According to ML-r2SCAN, a (611)-oriented surface of Sr₄Bi₃ [I-43d, no. 220] has a surface energy of 0.5 J/m^2.

At the ML-r2SCAN level, a neutral B vacancy in LiB7 [Imma] (B-rich) shows a defect formation energy of 3.5 eV.

At the ML-r2SCAN+rVV10 level, Ru(CO)₆(AlF₄)₂ [I4/m, no. 87] shows an estimated band gap E_g of 4.8 eV.

According to ML-r2SCAN+U+rVV10, the (001) surface of Cs2V2Ni3Mn2O6(PO4)2 [P-1] has a surface energy of 0.3 J/m^2.

According to ML-r2SCAN, Mg4PdIn [I4/mcm] has a G-modulus of 20 GPa.

At the ML-r2SCAN level, Li₅SbTe₄O₄F₂₆ [Imm2, no. 44] shows a G-modulus of 12 GPa.

At the ML-r2SCAN level, a Sb₃Fe electrode on a-ZrO₂, interfacial oxygen 4.5 nm⁻² (remark: a learned potential made the glass) shows an ideal work of separation with unrelaxed surfaces of 1.9 J/m^2.

At the ML-r2SCAN+rVV10 with HSE06 band edges level, tetragonal HfSiO₄ (110)/monoclinic ScAl₃N₄ (010) [wurtzite (11-20)] shows a valence band discontinuity ΔE_v (positive if higher in HfSiO₄) of -2.4 eV.

At the ML-r2SCAN+rVV10 level, Cu (111)/1L WSSe (Se side down) shows a work of separation without relaxation of 0.7 J/m^2.

At the ML-r2SCAN+rVV10 level, a (010)-oriented surface of MoAu₅P₄ [P-1, no. 2] shows a surface energy of 0.9 J/m^2.

According to ML-r2SCAN, Ba₂Ca(BO₃)₂ [C2/m, no. 12] has an effective hole mass of 2.3 m_0.

At the ML-r2SCAN with HSE06 band edges level, an iridium-on-fluorine antisite in KIrF₆ [R-3, no. 148] (remark: further charges may be stable) shows an ε(+/0) − E_v of 1.2 eV.

At the ML-r2SCAN+rVV10 level, a film of cubic SiC₂N₄ (100) on rhombohedral Bi₂Te₂S (0001) (remark: this method failed a lab check) shows an interface separation energy of 0.3 J/m^2.

According to ML-r2SCAN+D4, the (111) surface of FeCuSb [C2/m] has a surface energy of 0.8 J/m^2.

According to ML-HSE06, Zn₂OS [I-42d, no. 122] has an estimated band gap E_g of 2.5 eV.

According to ML-r2SCAN, CaMg2O4 [I41/a] (remark: without LO-TO splitting) has a maximum zone-center phonon frequency (no LO-TO splitting) of 769 cm-1.